# Surrogate-model predictions (not calculations)

Crystal	Symmetry	System	Method	Remark	Result
Sr6Ta2GaGe2Ir9	Amm2	-	ML-r2SCAN	-	bulk modulus B_0 103 GPa
BiDy3K4S8	R-3m	-	ML-r2SCAN	-	Tr(κ_L)/3 of the isotopically pure material at 300 K (BTE, r2SCAN functional) 2.52 W/(m·K)
Mg5Ca3Si6Sb12P4	P2	-	ML-r2SCAN	-	high-frequency dielectric constant ε_∞ (r2SCAN) 12.1
amorphous Si32As14S54	-	-	ML-r2SCAN+D3	a learned potential made the glass	estimated E_g (without band tails) 2.55 eV
Y2C3	I-43d	(110) surface	ML-r2SCAN	-	surface energy γ 1.13 J/m^2
amorphous La71Si29 oxide	-	-	an ML model of a learned potential	-	density 5.35 g/cm^3
Pt3Sn(111) on SrMoO4(112) (scheelite structure)	-	-	ML-r2SCAN+rVV10 with HSE06 band edges	-	electron barrier height 1.58 eV
amorphous hafnium-nitrogen-hydrogen (36 at.% Hf, 17 at.% N and 47 at.% H, density 2.353 g/cm³)	-	-	ML-r2SCAN+rVV10	a learned potential made the glass	modulus of elasticity 181 GPa
TbZn3Si2AsO7	Pnnm	-	ML-r2SCAN	-	high-frequency dielectric constant ε_∞ (r2SCAN) 3.93
Zn15BaS16	P-3m1	-	ML-r2SCAN+rVV10	-	conduction-band effective mass 0.251 m_e
AgSi2As3	Cmc21	-	ML-r2SCAN+rVV10	-	bulk modulus B_0 77 GPa
PbGeVO6	P31m	-	ML-r2SCAN+U and HSE06	-	high-frequency dielectric constant 5.61
SnNiP2S6	R3	-	ML-r2SCAN+rVV10	-	shear modulus μ 16.9 GPa
monolayer zirconium trisulfide in contact with tin (101)	-	-	ML-r2SCAN+rVV10	-	work per unit area to rigidly separate the interface 0.34 J/m^2
P21/c zinc diarsenide (100) with a P6/mmm aluminum diboride (0001) overlayer	-	-	ML-r2SCAN+rVV10 with HSE06 band edges	this method failed a lab check	electron barrier height 0.58 eV
La4Ti6Zn	Cmcm	-	ML-r2SCAN	-	electrical resistivity at 300 K 230 micro-ohm cm
R3m GeTe(11-20) on P42/mnm MgTa2O6(100)	-	-	ML-r2SCAN+rVV10	this method failed a lab check	ideal work of separation (W_sep) 0.39 J/m^2
Pt4CaS5	P42/m	(120)-oriented surface	ML-r2SCAN	-	surface energy γ 0.95 J/m^2
GeZr2N4	R-3	(10-10)-oriented surface	ML-r2SCAN	-	surface energy γ 1.59 J/m^2
monolayer MoSi2N4 in contact with PtTe	-	-	ML-r2SCAN+rVV10	-	work per unit area to rigidly separate the interface 0.30 J/m^2
GaAlNpCa5O11	R-3	-	ML-r2SCAN, without spin-orbit coupling, over all directions	-	conduction-band effective mass 17.4 m_e
Au4La3AcO12	R-3	-	ML-r2SCAN	without LO-TO splitting	ω_max(Γ) 640 cm⁻¹
a-Ti20.7Hf5.9Nb3.3Ge3O67.2	-	-	ML-r2SCAN+rVV10	a learned potential made the glass	modulus of elasticity 117 GPa
In5Gd3O12	R-3	-	ML-HSE06	-	total (electronic + ionic) dielectric constant 14.0
Mn2ZrS6	P-3m1	-	ML-r2SCAN+rVV10	-	bulk modulus B_0 38.0 GPa
Ti3NiS6	P-31c	-	ML-rev-vdW-DF2	-	estimated bandgap energy 0.00 eV
Y3NdTbS2Se3	R3m	-	ML-r2SCAN+rVV10	4f levels left out	estimated bandgap energy 0.00 eV
Ca2Si3CN4	F222	-	an ML model of a calculation of effective masses (r2SCAN on HSE06's structure, without spin-orbit coupling)	-	mean hole effective mass m_h* 1.56 m_e
R-3m As(0001) on R-3m Ba3V2O8(0001)	-	-	ML-r2SCAN+rVV10 with HSE06 band edges	this method failed a lab check	electron barrier height 3.84 eV
a-La32.7Ba4.8Ge2.8O59.6	-	-	ML-r2SCAN	a learned potential made the glass	static relative permittivity ε_r 23.9
chromium antimonate	I41md	(100)-oriented surface	ML-r2SCAN	-	ionisation energy 6.47 eV
interface of In0.25Al0.75As0.875Sb0.125 with Si0.15625Ge0.84375 on a (001) AlSb substrate	-	-	ML-HSE06 with spin–orbit coupling	this method failed a lab check	conduction-band offset (second layer minus the first layer) -0.68 eV